Estimates, from a fitted model

For each compound: ML-estimated total thermal conductivity [W/(m K)]; ML-estimated formation enthalpy [eV per atom]; ML-estimated Youngs modulus [GPa]; ML-estimated atomic volume Ω [Å³ per atom]
TaPNi, 7.3, -0.78, 271, 12.9
Sr2Cr4Cd3Se11, 0.92, -0.97, 63, 23
K2TiO3, 2.32, -2.69, 63, 16.6
Sc2Ge2O7, 7.2, -2.87, 185, 12.1
Dy9Cu4Ge2Bi3S24, 0.76, -1.40, 84, 21
Zn0.68Mg0.32Se, 4.20, -1.07, 63, 24
K0.09Na0.51CoO2, 5.1, -1.45, 90, 11.2
Na0.5Ag0.5Cl, 0.96, -1.37, 26.2, 22
La2Se2O, 2.15, -2.86, 85, 24
Li0.4Al0.06Ga0.94Cu0.55Te2, 2.72, -0.51, 50, 28
RbTaSe2O7, 1.53, -1.83, 56, 16.2
YbPSe4, 1.50, -0.90, 37.5, 26
Ba6Pt3Se11S, 0.81, -1.41, 50.1, 29
Eu2Hf2O7, 2.76, -3.71, 239, 13.3
SnP2O6, 2.64, -2.18, 62, 13.9
ScSb2Ru4, 9.5, -0.40, 178, 16.5
Sc4Si3O12, 8.7, -3.59, 230, 11.4
Ba7P6H4O24, 1.92, -2.89, 65, 14.4
Nb4SiS4, 3.45, -1.10, 163, 17.8
LiBiTe2, 0.70, -0.54, 42.5, 29
NaGaSe2, 1.62, -1.02, 36.8, 24
NaLaNb2Se7, 0.61, -1.22, 57, 24
Li2.76Ta0.24P, 2.73, -0.73, 79, 14.8
Li5CrW3Cl20, 1.67, -1.43, 26.5, 22
LiP2, 3.42, -0.48, 63, 18.1
Ca3ZnBi4S3O19, 1.12, -1.95, 74, 13.8
Ca1.004Mg0.982Fe0.011Mn0.0006Pb0.0024C2O6, 5.5, -2.38, 117, 10.6
Si0.97Ge0.03O2, 5.1, -3.11, 92, 12.9
MnSbTe2, 1.57, -0.34, 44.2, 29
I4/mmm Hg5Zr4S13, 1.02, -1.06, 54, 23
Zr0.2Ti0.8CoSb, 13.6, -0.68, 195, 17.2
LaGa2Au2Se10, 0.95, -0.60, 44.3, 26